Q: What does ML-DFT-r2SCAN give for tetragonal Ca2GaPN4 [I-4, #82]?
A: The average phonon wavenumber is 433 cm-1.

Q: What does ML-DFT-r2SCAN give for orthorhombic ZnInRhO4 [Cmc21, #36]?
A: The average phonon wavenumber is 352 cm-1.

Q: What does ML-DFT-r2SCAN give for monoclinic Sc2Sn2O7 [P21/c, #14]?
A: The average phonon wavenumber is 367 cm-1.

Q: What does ML-DFT-r2SCAN give for BaSr12GeTe3O28 [I-4]?
A: The average phonon wavenumber is 311 cm-1.

Task: estimate the ML-r2SCAN+U result for HfVSi2O7 [C2].
Answer: average phonon wavenumber 471 cm-1

Q: What does ML-r2SCAN+rVV10 give for Sn6Te2Se6SO3 [P21]?
A: The average phonon wavenumber is 180 cm-1.

Q: What does ML-DFT-r2SCAN give for orthorhombic ZrTa2 [Pbam, #55]?
A: The average phonon wavenumber is 124 cm-1.

Q: What does ML-DFT-r2SCAN give for orthorhombic ordered Cs0.75Li0.25Pb [Cmcm, #63]?
A: The average phonon wavenumber is 82 cm-1.